Surrogate-model predictions

Calculations on a pair made of substitutional Fe on the W site and substitutional Si on the W site in 2H-tungsten(IV) sulfide with ML-HSE06 hybrid DFT yield a pair binding energy (isolated defects minus complex) for Fe(W)⁰ + Si(W)⁰ -> (Fe(W)–Si(W))⁰ of 0.05 eV.
Calculations on a pair made of substitutional Cd on the Si site and substitutional Na on the Zr site in tetragonal zirconium(IV) silicate (I4₁/amd) with estimated HSE06 hybrid DFT (remark: shallow levels aren't counted) yield a double acceptor level (1-/2-) above Ev of 1.73 eV.
With estimated HSE06 hybrid DFT, we obtain for a pair made of substitutional Cu on the Ge site and substitutional Hf on the Ge site in quartz-type germanium(IV) oxide a pair binding energy (isolated defects minus complex) for Cu(Ge)³⁻ + Hf(Ge)⁰ -> (Cu(Ge)–Hf(Ge))³⁻ of 0.36 eV.
With ML-HSE06 hybrid DFT, we obtain for a pair made of substitutional In on the Cd site and substitutional Mn on the Cd site in zinc-blende cadmium(II) telluride a pair binding energy (isolated defects minus complex) for Fermi energy at the valence band edge of -0.1 eV.
Calculations on a pair made of substitutional F on the O site and substitutional Sn on the Si site in sinoite (disilicon dinitride oxide) with surrogate HSE06 hybrid DFT yield a pair binding energy (isolated defects minus complex) for Fermi energy at mid-gap of 0.95 eV.
Calculations on a pair made of an interstitial H atom and an interstitial vanadium atom in zinc-blende gallium monoarsenide with ML-HSE06 hybrid DFT (remark: shallow levels aren't counted) yield a double donor level (2+/1+) above Ev of 0.09 eV.
Calculations on a pair made of substitutional C on the O site and a Ga monovacancy in beta-gallium sesquioxide (C2/m) with estimated HSE06 hybrid DFT yield a pair binding energy (isolated defects minus complex) for C(O)²⁺ + V(Ga)³⁻ -> (C(O)–V(Ga))¹⁻ of 3.88 eV.
With ML-HSE06 hybrid DFT, we obtain for a pair made of substitutional Ga on the In site and substitutional Se on the O site in bixbyite diindium trioxide (Ia3̄) (remark: shallow levels aren't counted) a transition level (4+/2+) above Ev of 0.84 eV.
Calculations on a pair made of substitutional Cu on the Hf site and substitutional La on the Hf site in orthorhombic hafnium(IV) oxide (Pca2₁) with ML-HSE06 hybrid DFT (remark: shallow levels aren't counted) yield a double acceptor level (1-/2-) above Ev of 1.46 eV.
Calculations on a pair made of substitutional Mn on the B site and an interstitial O atom in h-boron nitride (P6₃/mmc) with ML-estimated HSE06 hybrid DFT (remark: shallow levels aren't counted) yield a triple acceptor level (2-/3-) below Ec of 0.56 eV.
Calculations on a pair made of substitutional Nb on the Mo site and a Mo monovacancy in 2H-moly disulfide with estimated HSE06 hybrid DFT (remark: shallow levels aren't counted) yield a triple acceptor level (2-/3-) above Ev of 1.21 eV.
Calculations on a pair made of substitutional Sr on the Al site and an interstitial Cl atom in sapphire (aluminum(III) oxide) with ML-predicted HSE06 hybrid DFT yield a pair binding energy (isolated defects minus complex) for Sr(Al)¹⁺ + Clᵢ²⁺ -> (Sr(Al)–Clᵢ)³⁺ of 0.42 eV.
With ML-estimated HSE06 hybrid DFT, we obtain for C on Ca's site next to a vacancy of Ca in CaF2 (Fm-3m) a pair binding energy (isolated defects minus complex) for C(Ca)³⁻ + V(Ca)²⁻ -> (C(Ca)–V(Ca))⁵⁻ of -1.29 eV.
Calculations on a pair made of substitutional Na on the Zn site and an interstitial N atom in B4 zinc monoxide with surrogate HSE06 hybrid DFT yield a pair binding energy (isolated defects minus complex) for Na(Zn)¹⁻ + Nᵢ⁰ -> (Na(Zn)–Nᵢ)¹⁻ of 0.39 eV.
Calculations on B on C's site next to Si on C's site in C (Fd-3m) with ML-HSE06 hybrid DFT yield a pair binding energy (isolated defects minus complex) for B(C)¹⁻ + Si(C)⁰ -> (B(C)–Si(C))¹⁻ of -1.37 eV.
Calculations on a vacancy of O next to interstitial F in alpha-quartz SiO2 (P3221) with surrogate HSE06 hybrid DFT yield a pair binding energy (isolated defects minus complex) for V(O)²⁺ + Fᵢ¹⁻ -> (V(O)–Fᵢ)¹⁺ of 4.79 eV.